README: all listed values are machine-learned estimates of what the stated method would give and should not be cited as calculations or measurements. Some random noise has been added.

For reference, the estimated r2SCAN meta-GGA interfacial dopant segregation energy for P at a site normally held by Ge placed at the SrSi-on-Ge (001) interface (remark: an idealized interface) is -1.4 eV.
The estimated r2SCAN meta-GGA functional places the interface segregation energy for an interstitial Ru atom sitting between the HfGe film and the SiGe (001) surface (remark: an idealized interface) at -2.1 eV.
Note on the complex formed when Zr at an interstitial site joins a vacancy whose nearest neighbours include four C in Si: interstitial trapping energy (energy before capture minus energy after, neutral charge states throughout) with estimated HSE06 hybrid DFT is about 5.5 eV.
We report the estimated r²SCAN+rVV10 relaxed separation energy per unit area for the Os (0001)/RuSi (110) (caesium chloride type) interface with 4.8e14 O atoms per square centimetre (remark: this method has passed no lab check, and failed one on pairs that react) as 2.6 J m-2.
Estimated r2SCAN meta-GGA relaxed work of separation (impurity left on the energetically preferred surface) for MgGa$_{2}$O$_{4}$ (001) (spinel type) covered first with Cl at an areal density of 7.2 nm^-2 and then with Au (001) (remark: not checked against measurements): 0.2 J m-2.
Within estimated HSE06 hybrid DFT, the pairing energy (positive means attraction) for neutral pair from neutral constituents for an Y_Zn-Ni_i pair in cubic zinc telluride comes to about 0.4 eV.
